Rough figures, taken from calculations and perturbed at random

When the Lu_Hf-W_Hf pair in m-HfO2 is calculated with approximate HSE06, the charge-conserving binding energy for Lu_Hf(-1) + W_Hf(+1) → Lu_Hf–W_Hf(0) is 0.75 eV. We ran approximate HSE06 hybrid DFT on the complex formed by a substitutional Cl impurity at the C site and a substitutional vanadium impurity at the Si site in 4H-silicon carbide (remark: Cl_C–vanadium_Si(+4) may not be converged; at or just beyond a band edge in HSE06) and found that its transition level above valence band (+4/+3) is -0.04 eV. We ran approximate HSE06 on a complex of Hf in place of one Al atom and N on the O site in theta-Al2O3 and found that its pair binding energy for a Fermi level at the conduction band's bottom is 0.18 eV.